Values estimated by a neural network for known or invented materials (not first-principles results):

Calculations on Ba2Mg4Ag3Zn (P-4m2) with ML-DFT (r2SCAN) yield a 400–700 nm absorption cross section per volume of a sphere in water in the small-particle limit of 28.6 μm²/μm³.
Calculations on CoIrGe2 (P21/m) with ML-DFT (r2SCAN) yield a 400–700 nm absorption cross section per volume of a sphere in water in the small-particle limit of 12.0 μm²/μm³.
With ML-DFT (r2SCAN), we obtain for Hf3Mg5ScIn4Fe3 (R3m) a 400–700 nm absorption cross section per volume of a sphere in water in the small-particle limit of 13.7 μm²/μm³.
With ML-DFT (r2SCAN), we obtain for Ca4YAg (P4/mmm) a 400–700 nm absorption cross section per volume of a sphere in water in the small-particle limit of 54.6 μm²/μm³.
With ML-DFT (r2SCAN), we obtain for Sr2ScSn (P4/mmm) a 400–700 nm absorption cross section per volume of a sphere in water in the small-particle limit of 20.8 μm²/μm³.
With ML-DFT (r2SCAN), we obtain for Mg5Ge3C (P63/mcm) a 400–700 nm absorption cross section per volume of a sphere in water in the small-particle limit of 11.8 μm²/μm³.
Calculations on Y2Sc4Sn2Ir (P-62m) with ML-DFT (r2SCAN) yield a 400–700 nm absorption cross section per volume of a sphere in water in the small-particle limit of 15.8 μm²/μm³.
With ML-DFT (r2SCAN), we obtain for Pd3Cu2Ga8 (Cmmm) a 400–700 nm absorption cross section per volume of a sphere in water in the small-particle limit of 13.8 μm²/μm³.